{"formula": "SrF2(110) on monoclinic BiVO4(110)", "xc": "ML-r²SCAN+rVV10 with HSE06 band edges", "barrier height for holes going from the film to the substrate [eV]": -2.82}